According to ML-r²SCAN, YTiRhP2 [I-4m2] has an elastic tensor component C11 of 211 GPa.
According to ML-r²SCAN, K3AuSn4 [Pmmn] has an elastic tensor component C11 of 28 GPa.
At the ML-r²SCAN level, C3O6N8 [P21212] shows an elastic tensor component C11 of 25 GPa.
According to ML-r²SCAN, BaAuZn2 [Cmcm] has an elastic tensor component C11 of 80 GPa.
According to ML-r²SCAN, LaMnAgIn2 [P4/nmm] has an elastic tensor component C11 of 103 GPa.
According to ML-r²SCAN, YRb3P2S8 [C2/c] has an elastic tensor component C11 of 37 GPa.
According to ML-r²SCAN, HfPdCu [I4mm] has an elastic tensor component C11 of 206 GPa.
According to ML-r2SCAN+rVV10, HfSeS [P3m1] has an elastic tensor component C11 of 143 GPa.
At the ML-r2SCAN+rVV10 level, La2GeTe [R-3m] shows an elastic tensor component C11 of 102 GPa.
At the ML-r²SCAN level, LaY2Al [P4/mmm] shows an elastic tensor component C11 of 75 GPa.
At the ML-r²SCAN level, lanthanum hafnium oxide [Fd-3m] shows an elastic tensor component C11 of 307 GPa.
At the ML-r²SCAN level, K2In2B2V4O16(OH)2 [P-1] shows an elastic tensor component C11 of 90 GPa.